Machine-learning estimates for known or invented materials (not simulated directly).

ML-r2SCAN run on Bi8GaIr7O32 (space group P1), V_O^0 defect, O-rich limit finished: defect formation energy = 0.51 eV
ML-r2SCAN run on La2NiRuB2N2 (space group P-4m2), neutral N vacancy, N-rich finished: defect formation energy = 2.77 eV
ML-r2SCAN run on AuCdMgSe4Sn (space group I-4), V_Se^0 defect, Se-rich limit finished: defect formation energy = 1.52 eV
ML-r2SCAN run on MgS4Y2 (space group Fd-3m), V_Y^0 defect, Y-rich limit finished: defect formation energy = 10.21 eV